Machine-learning estimates, not calculations

Formula & Method & Remark & Work of separation [J/m²] \\
\hline
cubic MgSe2(110) on a cubic AlSb(110) substrate & estimated r2SCAN+rVV10 & - & 1.01 \\
tetragonal NbAs(101) on a cubic InSb(110) substrate & estimated r2SCAN+rVV10 & this method failed a lab check: work of separation & 1.43 \\
cubic ZrW2(100) on an orthorhombic In4Se3(010) substrate & estimated r2SCAN+rVV10 & this method failed a lab check: work of separation & 1.96 \\
hexagonal ZrB2(0001) on a hexagonal NbAu2(10-10) substrate & estimated r2SCAN+rVV10 & - & 6.31 \\
P-3m1 Ho2O2Se(01-11) on P63/mmc LaSeF(10-10) & estimated r2SCAN+rVV10 & - & 0.62 \\
rhombohedral B6As(01-12) on a rhombohedral SrCN2(01-12) substrate & estimated r2SCAN+rVV10 & - & 1.38 \\
Fm-3m InTe(110) on Fm-3m RbBr(100) & estimated r2SCAN+rVV10 & this method failed a lab check: work of separation & 0.22 \\
orthorhombic Ca3SiO(001) on a rhombohedral SrCN2(01-12) substrate & estimated r2SCAN+rVV10 & - & 0.91 \\
orthorhombic W2C(010) on an orthorhombic YAlO3(110) substrate & estimated r2SCAN+rVV10 & this method failed a lab check: work of separation & 2.55 \\
orthorhombic ZnAs(010) on a rhombohedral Ba3As2O8(01-12) substrate & estimated r2SCAN+rVV10 & - & 0.73 \\
hexagonal Cd(0001) on a tetragonal Ta2Si(112) substrate & estimated r2SCAN+rVV10 & - & 2.14 \\
P6/mmm LaGa2(0001) on Im-3m Cr(111) & estimated r2SCAN+rVV10 & - & 4.06 \\